Estimated by a model fitted to DFT

cubic Sc2O3 (Ia-3), nearest-neighbour pair of Re occupying one Sc site and the I-on-O substitution by surrogate HSE06 (remark: shallow levels aren't counted) => (+3/+2) level measured from the valence band maximum 2.67 eV
alpha-quartz SiO2 (P3221), complex of S replacing an O atom and a C interstitial by ML-predicted HSE06 (remark: shallow levels aren't counted) => ε(+2/+1) above the valence band maximum 2.37 eV
rutile TiO2, nearest-neighbour configuration of an interstitial Li atom and K occupying one Ti site by ML-predicted HSE06 (remark: shallow levels aren't counted) => 0/-2 ionization level above the VBM 1.17 eV
monoclinic HfO2 (P21/c), Sn on Hf's site next to interstitial vanadium (V, which isn't a vacancy) by ML-HSE06 (remark: shallow levels aren't counted) => charge-state transition level (3+/2+) referenced to the VBM 2.49 eV
bulk 2H-MoS2, Li substituting for Mo in the first coordination shell of a single O interstitial by surrogate HSE06 (remark: shallow levels aren't counted) => ε(-2/-3) − E_V 1.25 eV
wurtzite BeO (P63mc), Ca at a Be site beside a B_Be substitution by ML-estimated HSE06 (remark: shallow levels aren't counted) => ε(+1/-1) − E_V 7.21 eV
zinc-blende BAs, nearest-neighbor pair of a V_B vacancy and silver on the boron site by estimated HSE06 (remark: shallow levels aren't counted) => energy of the +1/0 transition above the valence band top 0.26 eV
4H-SiC (P63mc), Be on Si's site next to vanadium (V, which isn't a vacancy) on C's site by ML-predicted HSE06 hybrid DFT (remark: shallow levels aren't counted) => (0/+1) donor level above the valence band 0.63 eV
bixbyite In2O3 (Ia-3), extra H atom between lattice sites and one Cr atom in an interstitial position side by side by ML-estimated HSE06 (remark: shallow levels aren't counted) => ε(+4/+3) above the valence band maximum 0.93 eV
θ-Al2O3, B on Al's site next to interstitial N by surrogate HSE06 (remark: shallow levels aren't counted) => ε(+2/+1) referenced to the valence band edge 1.2 eV
rutile SnO2 (P42/mnm), complex of C occupying one O site and Be occupying one Sn site at nearest-neighbour separation by surrogate HSE06 (remark: shallow levels aren't counted) => ε(+5/+4) − E_V 0.23 eV
zinc-blende InP (F-43m), Ga on In's site next to interstitial Mn by estimated HSE06 (remark: shallow levels aren't counted) => transition level above valence band (+2/+1) 0.5 eV
wurtzite AlN, 1NN complex of B substituting for Al with the O interstitial by surrogate HSE06 (remark: shallow levels aren't counted) => ε(0/-2) referenced to the valence band edge 3.42 eV
InGaZnO4 (P2/m), Ta_In substitutional defect and substitutional Re on the In site on neighbouring sites, an ordered alloy by surrogate HSE06 (remark: shallow levels aren't counted) => transition level above valence band (+3/+2) 2.27 eV
zinc-blende CdTe, nearest-neighbor pair of interstitial Cl and a C atom occupying a Te site by estimated HSE06 (remark: shallow levels aren't counted) => +1/-1 thermodynamic level (from VBM) 0.27 eV
A-type La2O3, Ba_La substitutional defect and a single K atom replacing La side by side by estimated HSE06 (remark: shallow levels aren't counted) => ε(0/-1) above the valence band maximum 0.85 eV